Machine-learning estimates, not calculations

[surrogate r2SCAN+rVV10] cubic SrHg(110)/trigonal Si3N4(10-10) interface (remark: this method failed a lab check: work of separation): work of separation W_sep = 2.3 J m⁻²
[surrogate r2SCAN+rVV10] tetragonal Nb5Se4(100)/cubic YAg(100) interface: work of separation W_sep = 1.7 J m⁻²
[surrogate r2SCAN+rVV10] orthorhombic ZrSi(010)/tetragonal NbGa3(001) interface: work of separation W_sep = 4 J m⁻²
[surrogate r2SCAN+rVV10] hexagonal Ru(0001)/trigonal SiTe2(0001) interface: work of separation W_sep = 2.7 J m⁻²
[surrogate r2SCAN+rVV10] Mo(110) on MgB-ended MgB2(10−14) (aluminium diboride structure) (remark: this method has passed no lab check, and failed one on pairs that react): work of separation W_sep = 3.3 J m⁻²
[surrogate r2SCAN+rVV10] trigonal PtSe2(0001)/cubic LaZn(110) interface: work of separation W_sep = 1.5 J m⁻²
[surrogate r2SCAN+rVV10] P63mc MgTe(10-10) on Fm-3m SnTe(111): work of separation W_sep = 0.5 J m⁻²
[surrogate r2SCAN+rVV10] cubic LuIr2(100)/hexagonal GaN(11-20) interface (remark: this method failed a lab check: work of separation): work of separation W_sep = 2.8 J m⁻²
[surrogate r2SCAN+rVV10] orthorhombic Nb2C(100)/orthorhombic ZnSiN2(120) interface (remark: this method failed a lab check: work of separation): work of separation W_sep = 3.7 J m⁻²
[surrogate r2SCAN+rVV10] tetragonal WO3(001)/rhombohedral CaCN2(01-12) interface: work of separation W_sep = 0.5 J m⁻²
[surrogate r2SCAN+rVV10] Pbam PbZrO3(001) on Pm-3m SrZrO3(100): work of separation W_sep = 2.8 J m⁻²
[surrogate r2SCAN+rVV10] Fd-3m HfMo2(110) on Fm-3m CdF2(110) (remark: this method failed a lab check: work of separation): work of separation W_sep = 3 J m⁻²